Output of a DFT surrogate for materials that may not exist (not simulated directly)

## cesium copper iron chloride (CsCuFe2Cl8) (C2/m)
ML-r2SCAN+U+rVV10 results
effective mass of electrons: 12.3 m0

## BiCsN10O4 (P21)
ML-DFT (r2SCAN) results
effective mass of electrons: 4.8 m0